These calculated values have been blurred a little, so none is exact

Crystal & Symmetry & Case & Functional & Remark & Result \\
\hline
Te1 Zn1 & F$\bar{4}$3m, cubic & diffusion of the Be$_\text{Zn}$-V$_\text{Zn}$ complex, zinc-blende, charge state -2 & approximate DFT-HSE06 & - & migration energy (E$_{m}$) for three-dimensional transport 1.81 eV \\
ordered Hf$_{0.5}$Zr$_{0.5}$O$_{2}$ & Pc, monoclinic & Ta$_\text{Hf}$-Si$_\text{Hf}$ associate, chemically ordered alloy & approximate DFT-HSE06 & some electrons of Si_Hf–Ta_Hf(-4) may be the host's own; Si_Hf–Ta_Hf(-4) may not be converged; some electrons of Si_Hf(-2) may be the host's own & binding energy E$_{b}$ (Si$_\text{Hf}$[2-] + Ta$_\text{Hf}$[2-] -> (Si$_\text{Hf}$–Ta$_\text{Hf}$)[4-], positive = bound) -0.2 eV \\
beta-Si3N4 & P63/m & Ge on Si's site next to interstitial H & approximate DFT-HSE06 & - & binding energy E$_{b}$ (Ge$_\text{Si}$[0] + H$_\text{i}$[+] -> (Ge$_\text{Si}$–H$_\text{i}$)[+], positive = bound) 0.28 eV \\
B1 N1 & F$\bar{4}$3m, cubic & V$_\text{B}$-O$_\text{N}$ associate & approximate DFT-HSE06 & - & ε(0/-) − E$_{v}$ 2.38 eV \\